Estimated by a model fitted to DFT

| Crystal | Functional | Remark | Interfacial work of separation [J/m^2] |
|---|---|---|---|
| P4/mbm Nb3Si2(100) on Pm-3m TmIn3(110) | ML-r²SCAN+rVV10 | - | 2.81 |
| Fm-3m Pt(100)/P-3m1 HfTe2(0001) interface | ML-r²SCAN+rVV10 | - | 1.51 |
| P6_3/mmc Cr2AlC(0001)/Pm-3n Mo3Si(100) interface | ML-r²SCAN+rVV10 | - | 5.08 |
| P63/mmc Mg(10-11) on P21/c MoO2(10-1) | ML-r²SCAN+rVV10 | - | 2.37 |
| Fm-3m Co(100)/F-43m YNiSb(100) interface | ML-r²SCAN+rVV10 | this method failed a lab check: work of separation | 2.21 |
| Pnma ZrGe(001)/Fm-3m Rb2PtCl6(111) interface | ML-r²SCAN+rVV10 | this method failed a lab check: work of separation | 0.92 |
| P6/mmm LaGa2(0001) on Fm-3m LaN(100) | ML-r²SCAN+rVV10 | this method failed a lab check: work of separation | 1.58 |
| interface between Pd(111) and Ta2C(0001) | ML-r²SCAN+rVV10 | this method has passed no lab check, and failed one on pairs that react | 5.62 |